Estimates for ideal, clean interfaces

trigonal Ta2C(0001)/hexagonal La(0001) | surrogate r²SCAN+rVV10 | work of separation: 3.04 J/m²
rhombohedral CdCl2(0001)/rhombohedral CaMgC2O6(10-14) | surrogate r²SCAN+rVV10 | work of separation: 0.21 J/m²
tetragonal Zr2Si(211)/hexagonal NbN(10-10) | surrogate r²SCAN+rVV10 | work of separation: 3.34 J/m²
tetragonal Zr3Te(110)/CsCl-type ThTe(110) | surrogate r²SCAN+rVV10 | work of separation: 2.35 J/m²
trigonal CaO2H2(0001)/orthorhombic ScAlN2(010) [wurtzite (10-10)] | surrogate r²SCAN+rVV10 | work of separation: 1.72 J/m²
Pnma IrGe(001) on I4/mmm Tb2O2Te(101) | surrogate r²SCAN+rVV10 (remark: this method failed a lab check: work of separation) | work of separation: 1.37 J/m²
cubic InP(110)/monoclinic TiS3(001) | surrogate r²SCAN+rVV10 | work of separation: 0.27 J/m²
hexagonal Mg(0001)/rhombohedral Ba2NF(10-14) | surrogate r²SCAN+rVV10 (remark: this method failed a lab check: work of separation) | work of separation: 0.75 J/m²
tetragonal Ba3SiO5(110)/monoclinic LaNbO4(010) | surrogate r²SCAN+rVV10 | work of separation: 1.53 J/m²
monoclinic Pt3Si(11-1)/orthorhombic BiVO4(010) | surrogate r²SCAN+rVV10 (remark: this method failed a lab check: work of separation) | work of separation: 0.98 J/m²
δ-Ni2Si(101)/hexagonal Tb(10-10) | surrogate r²SCAN+rVV10 | work of separation: 3.64 J/m²
L12 VIr3(111)/tetragonal SrTiN2(001) | surrogate r²SCAN+rVV10 (remark: this method failed a lab check: work of separation) | work of separation: 1.24 J/m²
CsCl-type NdHg(110)/tetragonal CoPt(001) | surrogate r²SCAN+rVV10 | work of separation: 3.52 J/m²
Fm-3m Rb2SnCl6(111) on Pnnm RuAs2(001) | surrogate r²SCAN+rVV10 | work of separation: 0.65 J/m²
α-Ti3AlC2(0001)/zircon-type NbBO4(110) | surrogate r²SCAN+rVV10 (remark: this method failed a lab check: work of separation) | work of separation: 3.82 J/m²
P63/mmc V2AlC(0001) on P-6m2 WN(0001) | surrogate r²SCAN+rVV10 | work of separation: 7.36 J/m²